# Properties predicted by machine learning for materials that may not exist (not calculations)

With ML-r2SCAN+U+rVV10, we obtain for LiMgCrBr6 [P-31c] a Curie–Weiss temperature of 16 K.